Learned estimates of DFT results for possibly hypothetical materials (not first-principles results)

Crystal & Symmetry & Theory & Maximum phonon gap [1/cm] \\
\hline
triclinic Ti$_6$SrO$_{13}$ & P$\bar{1}$ & ML-r2SCAN & 4 \\
tetragonal CaSrPH & P4/nmm & ML-r2SCAN & 304 \\
Pd2SnO6 & C2/m & ML-r²SCAN+rVV10 & 29 \\
Sr6AlV3Ga2O18 & P21/c & ML-r2SCAN & 106 \\
tetragonal OsCu$_3$H$_7$ & P4$_2$/mnm & ML-r2SCAN & 820 \\
monoclinic Ru$_2$CoSr$_6$O$_{12}$ & C2/m & ML-r²SCAN+U & 31 \\
monoclinic ordered Sc$_2$Te$_{1.5}$Se$_{1.5}$ & P2$_1$/m & ML-r²SCAN+rVV10 & 2 \\
C2H2N4Pb & P212121 & ML-r²SCAN+rVV10 & 1294 \\
Y5Ti2O12 & Pmn21 & ML-r²SCAN+U & 24 \\
trigonal AlSrLiF$_6$ & P321 & ML-r2SCAN & 48 \\
monoclinic SnCdAg$_2$Te$_3$S & Cm & ML-r²SCAN+rVV10 & 79 \\
trigonal CrMoBaO$_6$ & P312 & ML-r²SCAN+U & 44 \\
cubic HfAg$_2$S$_3$ & Pm$\bar{3}$n & ML-r2SCAN & 30 \\
O2Ru(CN)6 & P4/mbm & ML-r2SCAN & 1174 \\
rhombohedral MnMgGe$_2$O$_6$ & R3 & ML-r²SCAN+U & 14 \\
monoclinic Ba$_2$GeTe$_5$ & Cm & ML-r²SCAN+rVV10 & 38 \\
monoclinic Er$_5$B$_2$O$_6$F$_9$ & C2/c & ML-r2SCAN & 253 \\
Cu2SbSiS4 & I-42m & ML-r2SCAN & 92 \\
tetragonal Cd$_2$InLiO$_4$ & P4/nmm & ML-r2SCAN & 4 \\
VTa2 & P63/mmc & ML-r2SCAN & 10 \\
monoclinic DyO$_2$H$_2$Cl & P2$_1$/m & ML-r²SCAN+rVV10 & 2719 \\
Ga7Sn & Fm-3m & ML-r2SCAN & 3 \\
monoclinic Ge$_3$F$_8$ & P2$_1$/c & ML-r²SCAN+rVV10 & 31 \\
monoclinic CrInCoTe$_3$ & Cm & ML-r2SCAN & 16 \\